PrYCoSb₃ [P-1] / ML-r²SCAN+rVV10 (remark: 4f moments left out) / abs((N_↑ − N_↓)/(N_↑ + N_↓)) at EF 1.4 %
Mg₂CoNiIr₂ [Ama2] / ML-DFT-r2SCAN / abs((N_↑ − N_↓)/(N_↑ + N_↓)) at EF 0.6 %
Co₅In₈ [P4/mmm] / ML-DFT-r2SCAN / abs((N_↑ − N_↓)/(N_↑ + N_↓)) at EF 0.8 %
Mn2Ru3Ti4 [P42/m] / ML-DFT-PBEsol / abs((N_↑ − N_↓)/(N_↑ + N_↓)) at EF 0.7 %